Predictions of a model fitted to DFT for real and hypothetical materials (not first-principles results):

With ML-r2SCAN, we obtain for the C–N antisite pair in Sc5CN4 [R-3m] (charge: 0) a formation energy of a close antisite pair of -0.25 eV.
With ML-r2SCAN, we obtain for Pt solute in W at 850 K a GB segregation free energy of -1.71 eV.
With ML-r2SCAN+rVV10, we obtain for GaAlTeS [P63mc] a predicted Eg of 1.08 eV.
Calculations on Tl2CdSe2 [Ibam] with ML-r2SCANh (remark: without LO-TO splitting) yield a highest optical phonon frequency at Γ of 175 cm^-1.
With ML-r2SCAN on a learned potential's paths, we obtain for B diffusion via vacancies in BLuO3 [Pnma] (ion charge: 3, path: the easiest) a diffusion barrier of 1.94 eV.
Calculations on amorphous Al52Sr48 oxide with ML-r2SCAN with HSE06's shift (remark: a learned potential made the glass; this method failed a lab check) yield a predicted Tauc optical gap of 4.91 eV.
Calculations on the (110) face of LiPdVO4 [Pnma] with an ML model of the study of adsorption in HSE06+D4 (starting from r2SCAN's structures) yield an energy of adsorption of H2O from the D4-corrected HSE06 hybrid functional of -1.19 eV.
Calculations on Er4CuTe6Ir3S5 [Cmmm] with ML-r2SCAN yield a shear modulus G of 35.9 GPa.
With an ML model of a dielectric-dependent hybrid with spin–orbit coupling, we obtain for the interface of β-In0.25Ga1.75O3 with β-Al0.75In0.5Ga0.75O3, strained to β-AlIn0.5Ga0.5O3 (001) (remark: this method failed a lab check) a CBO (β-Al0.75In0.5Ga0.75O3 relative to β-In0.25Ga1.75O3) of 0.23 eV.
Calculations on YRh5 on c-BN(110) with ML-r2SCAN with HSE06 band edges (remark: this method failed a lab check) yield a ΦBn of 2.82 eV.
With ML-r2SCAN with HSE06 band edges, we obtain for a substitutional I impurity at the Se site in LaCuSe2 [P21/c] (remark: further charges may be stable) a charge-state transition level (+1/0) referenced to the VBM of 1.72 eV.
With ML-r2SCAN, we obtain for W78Hf8Ni8Si6 metallic glass (remark: a learned potential made the glass; the modulus is about 15% above a fully relaxed glass's) a Young's modulus of 203 GPa.